Surrogate-model predictions

[ML-predicted r2SCAN] 3C-SiC, Ti_int [+1]: migration energy = 2.35 eV
[surrogate HSE06] quartz-type GeO2, complex of C replacing an O atom and Sr substituting for Ge (remark: shallow levels aren't counted): position of the 0/-1 level above the VBM = 4.14 eV
[ML-HSE06] monoclinic HfO2 (P21/c), first-neighbour pair formed by one Fe atom in an interstitial position and Se substituting for O: binding energy (positive if they attract) (Se_O(+4) + Fe_i(+4) → Se_O–Fe_i(+8)) = -2.51 eV
[ML-predicted HSE06] α-Al2O3, Sr on Al's site next to Zr on Al's site: neutral-state association energy = 5.77 eV
[ML-HSE06] InGaZnO4 (P2/m), La_Zn-V_Ga complex, an ordered alloy (remark: shallow levels aren't counted): thermodynamic charge transition level (+1/-1) from the valence band = 1.43 eV
[ML-estimated HSE06] monoclinic ZrO2, nitrogen substituting for oxygen next to sulfur replacing an oxygen atom (remark: shallow levels aren't counted): charge transition level (+5/+3) below the conduction band minimum = 3.89 eV
[surrogate HSE06] rutile SnO2 (P42/mnm), Sb on Sn's site next to Sr on Sn's site (remark: shallow levels aren't counted): +1/0 level relative to the VBM = 0.54 eV
[ML-estimated HSE06] c-Si, Cl in an interstitial position adjacent to vanadium in an interstitial position (remark: shallow levels aren't counted): (1+/0) defect level above the top of the valence band = 0.73 eV
[estimated HSE06] C (Fd-3m), nearest-neighbour configuration of Sn on the C sublattice and the Li interstitial (remark: shallow levels aren't counted): 0/-1 ionization level above the VBM = 4.04 eV
[ML-predicted HSE06] zinc-blende GaAs, As replacing a Ga atom next to Sn substituting for Ga: Fermi-level-dependent binding energy at the conduction band's bottom = 0.11 eV
[estimated HSE06] Hf0.5Zr0.5O2 in hafnia's polar orthorhombic form, with Hf and Zr in alternate (001) planes, single Cd atom replacing Hf adjacent to the Ti_Hf substitutional defect: stabilization energy of the pair in Cd_Hf(-1) + Ti_Hf(0) → Cd_Hf–Ti_Hf(-1) = 0.29 eV
[ML-predicted HSE06] wurtzite AlN (P63mc), nearest-neighbor pair of Mg on the Al site and substitutional Fe on the Al sublattice (remark: shallow levels aren't counted): transition level below conduction band (-1/-2) = 1.62 eV
[ML-predicted HSE06] β-Ga2O3 (C2/m), extra, interstitial gallium atom beside tin substituting for gallium: binding energy (positive if they attract) (Sn_Ga(+1) + Ga_i(+3) → Sn_Ga–Ga_i(+4)) = -1.18 eV
[ML-HSE06] zinc-blende GaP, Ti replacing a Ga atom next to a missing P atom: complex binding energy with E_F at the conduction band's bottom = 0.83 eV
[ML-estimated HSE06] α-quartz SiO2, Sc_Si-F_i complex (remark: shallow levels aren't counted): +1/0 charge-state transition energy above the VBM = 0.38 eV
[ML-predicted HSE06] α-GaN, Hf_Ga-V_N complex: binding energy (Fermi level at the valence band's top) = -1.43 eV
[surrogate HSE06] Y2O3, Co(i)^+3, bixbyite: energy barrier for diffusion (excluding formation) = 1.75 eV
[ML-estimated HSE06] h-BN, substitutional S on the N sublattice beside an In atom occupying a B site: binding energy of the pair in charge state +1 = 0.4 eV
[ML-predicted HSE06] rutile TiO2, Mo_Ti-S_O pair: binding energy of the neutral pair = 0.11 eV
[ML-HSE06] cubic Sc2O3, calcium on the scandium site next to yttrium at a scandium site: complex binding energy, Ca_Sc(+1) + Y_Sc(0) → Ca_Sc–Y_Sc(+1) = 0.28 eV
[surrogate HSE06] germanium, complex of S at a Ge site and Zn in place of one Ge atom: binding energy evaluated at mid-gap = 1.64 eV